Machine-learning estimates, not calculations

wurtzite AlN, C on Al's site next to S on N's site; estimated HSE06 (remark: shallow levels aren't counted); energy of the 0/-1 transition below the conduction band bottom 1.27 eV
α-quartz SiO2, substitutional Cu on the Si sublattice next to Ga on the Si site; surrogate HSE06 (remark: shallow levels aren't counted); -3/-4 level below the conduction band minimum 2 eV
4H-SiC, complex of substitutional Bi on the Si sublattice and a N interstitial; surrogate HSE06 (remark: shallow levels aren't counted); E_C − ε(+2/+1) 2.67 eV
2H-WSe2 in P63/mmc, Hf_W-V_Se complex; ML-estimated HSE06 (remark: shallow levels aren't counted); -1/-2 transition level relative to the CBM (downward) 0.77 eV